AgBiAu2S4 [Pna21], (100) surface, from the bulk band edges by ML-r2SCAN -> ionization potential 5.6 eV
LaSb3Te6 [P21/m], (001) surface by ML-r2SCAN -> ionization potential 5.2 eV